# Predictions of a model fitted to DFT for materials that may not exist (not calculations)

compound & space group & case & theory & remark & result \\
\hline
MgP2 & Pna21, #33 & substitutional N on the P site (N_P) & ML-DFT-HSE06 & further charges may be stable & transition level above valence band (0/-1) 2.1 eV \\
MgRh/Si (111) Schottky contact, with Ir segregation & - & - & ML-DFT-r2SCAN & - & interface energy -0.9 J/m² \\
Co5Si & Cmmm, #65 & - & ML-DFT-r2SCAN & - & shear modulus 88 GPa \\
AlCsNi2O7Rh2 & Cc, #9 & - & ML-DFT-r2SCAN & without LO-TO splitting & highest zone-center phonon frequency 697 cm-1 \\
stack of two SrHCl monolayers & - & - & ML-r2SCAN+rVV10 & this method failed a lab check & work of separation 0.37 J/m² \\
cadmium orthosilicate & Pnma, #62 & (011)-oriented surface & ML-r2SCAN+rVV10 & - & ionization energy 6.2 eV \\
Ag6MgPd2 & C2/m, #12 & - & ML-DFT-r2SCAN & - & bulk modulus 113 GPa \\
Mo3Co in contact with a-HfSiO4, with 7 O/nm² at the interface & - & - & ML-DFT-r2SCAN & a learned potential made the glass; this method failed a lab check & effective work function 4.8 eV \\
AsGeIr & P21/c, #14 & - & ML-DFT-r2SCAN & - & predicted band gap 0.1 eV \\
Al (111) in contact with Y2Si2O7 (110) & - & - & ML-r2SCAN+rVV10 & this method failed a lab check & work of separation 0.8 J/m² \\
As2CsSe3 & Pnma, #62 & substitutional Br on the Se site (Br_Se) & ML-DD-RSH-CAM & further charges may be stable & transition level above valence band (+1/0) 1.4 eV \\
O8Ti2WZn & P-1, #2 & - & ML-DFT-HSE06 & - & predicted band gap 3.8 eV \\
C14H8Ag2N6O & C2/c, #15 & neutral Ag vacancy (V_Ag), silver chemical potential at its upper limit & ML-r2SCAN+rVV10 & - & formation energy 1.3 eV \\
1L arsenene contacted by Td-WTe2 & - & - & ML-r2SCAN+rVV10 with HSE06 band edges & this method failed a lab check & electron barrier 1.2 eV \\
GePtTi & F-43m, #216 & - & ML-DFT-HSE06 & - & predicted band gap 1.6 eV \\
monolayer WSSe (S side down) on TaC(100) & - & - & ML-r2SCAN+rVV10 & - & unrelaxed work of separation 0.7 J/m² \\
ZrPd3/Si (110) Schottky contact, with Se segregation & - & - & ML-DFT-r2SCAN & - & interface energy 0.7 J/m² \\
Pnnm NiSb2(110) on P63mc InN(11-20) & - & - & ML-r2SCAN+rVV10 with HSE06 band edges & this method failed a lab check & electron barrier -0.7 eV \\
Al12Pd7 & I4/m, #87 & - & ML-DFT-r2SCAN & - & phonon-limited resistivity at 300 K 11 μΩ cm \\
Hf6Sb2As & Amm2 & - & ML-DFT-r2SCAN & - & bulk modulus 134 GPa \\
film of LaRu2 (110) on SrCO3 (100) & - & - & ML-r2SCAN+rVV10 & this method failed a lab check & work of separation 1.0 J/m² \\
AlIn3Sb4 & P-43m, #215 & substitutional Mg on the Al site (Mg_Al) & ML-DFT-HSE06 & further charges may be stable & transition level above valence band (0/-1) 0.0 eV \\
ZnSe0.6875Te0.3125/In0.0625Al0.5625Ga0.375As0.75P0.25 on AlAs(001) & - & - & ML-HSE06 + spin-orbit coupling & this method failed a lab check & electron barrier from the first layer into the second 0.1 eV \\
Au3Ba4Cs2In20 & R3m, #160 & - & ML-r2SCAN+rVV10 & - & shear modulus 17 GPa \\
Mg2SiO4 & P-3m1 & Fe on Si's site, in the growth that favours it most & ML-r2SCAN with HSE06 band edges & further charges may be stable & formation energy with Fermi level in mid gap 0.9 eV \\
Al2GeTe & I-42d, #122 & substitutional Sn on the Ge site (Sn_Ge), growth conditions most conducive to defect formation & ML-r2SCAN+rVV10 with HSE06 band edges & further charges may be stable & formation energy with Fermi level in mid gap 0.3 eV \\
NaCa2LaO4 & P2/m & - & ML-r2SCAN+rVV10 & - & hole mass 2.4 m_e \\
Bi2Cl8Cs3 & P-1, #2 & - & ML-r2SCAN+rVV10 & - & predicted band gap 0.0 eV \\
CsRbTe & P-62m & - & ML-DFT-r2SCAN & - & formation energy -1.2 eV/atom \\
crystalline PbCoC2 in contact with a-ZrO2 & - & - & ML-DFT-r2SCAN & a learned potential made the glass; this method failed a lab check & effective work function 4.1 eV \\
Pt2Sn3 on ZnO(10-10) & - & - & ML-DFT-r2SCAN & - & interface energy 1.0 J/m² \\
Im-3m V(110) on F-43m AlSb(100) & - & - & ML-r2SCAN+rVV10 & this method failed a lab check & work of separation 2.8 J/m² \\